Machine-learning estimates, not calculations

At the estimated r2SCAN+rVV10 level, magnesium silicide (110) [Fm-3m]/lithium peroxide (11-20) [P6_3/mmc] shows an ideal work of separation (W_sep) of 2.34 J m⁻². At the estimated r2SCAN+rVV10 level, P63/mmc AlTi4N3(0001) on F-43m ZnTe(111)A (remark: this method failed a lab check: work of separation) shows an ideal work of separation (W_sep) of 2.3 J m⁻². According to estimated r2SCAN+rVV10, sodium magnesium fluoride (001) [Pnma]/gadolinium orthogallate (001) [Pnma] has an ideal work of separation (W_sep) of 2.38 J m⁻². At the estimated r2SCAN+rVV10 level, Fm-3m HoS(100) on F-43m InP(100) (remark: this method failed a lab check: work of separation) shows an ideal work of separation (W_sep) of 1.11 J m⁻². At the estimated r2SCAN+rVV10 level, Pm-3n Mo3Ge(100) on Pnma NiSi(001) shows an ideal work of separation (W_sep) of 4.26 J m⁻². At the estimated r2SCAN+rVV10 level, diplatinum silicide (100) [I4/mmm]/ScRh3(100) [Pm-3m] shows an ideal work of separation (W_sep) of 3.78 J m⁻². At the estimated r2SCAN+rVV10 level, titanium(10-11) [P6_3/mmc]/NdZn(110) [Pm-3m] shows an ideal work of separation (W_sep) of 2.95 J m⁻². At the estimated r2SCAN+rVV10 level, I4/mcm Ta2B(101) on P6/mmm VB2(10-12) shows an ideal work of separation (W_sep) of 4.78 J m⁻². At the estimated r2SCAN+rVV10 level, zirconium dihydride (101) [I4/mmm]/PdCu3(100) [Pm-3m] shows an ideal work of separation (W_sep) of 2.74 J m⁻². At the estimated r2SCAN+rVV10 level, lanthanum yttrium oxide (100) [Pnma]/scandium borate (10-11) [R-3c] shows an ideal work of separation (W_sep) of 1.23 J m⁻². According to estimated r2SCAN+rVV10, TbMg(100) [Pm-3m]/potassium(100) [Im-3m] has an ideal work of separation (W_sep) of 0.73 J m⁻². According to estimated r2SCAN+rVV10, nickel carbide (10-14) [R-3c]/titanium diantimonide (101) [I4/mcm] has an ideal work of separation (W_sep) of 3.38 J m⁻². At the estimated r2SCAN+rVV10 level, ScAuSn(100) [F-43m]/titanium dioxide (100) [P4_2/mnm] shows an ideal work of separation (W_sep) of 1.7 J m⁻². At the estimated r2SCAN+rVV10 level, silver(111) [Fm-3m]/dicalcium silicide (001) [Pnma] (remark: this method failed a lab check: work of separation) shows an ideal work of separation (W_sep) of 1.47 J m⁻². According to estimated r2SCAN+rVV10, P-62m Pd2Si(0001) on F-43m BAs(111)B (remark: this method failed a lab check: work of separation) has an ideal work of separation (W_sep) of 2.4 J m⁻². At the estimated r2SCAN+rVV10 level, Pm-3m RbGeI3(100) on Fd-3m MgAl2O4(100) shows an ideal work of separation (W_sep) of 0.72 J m⁻².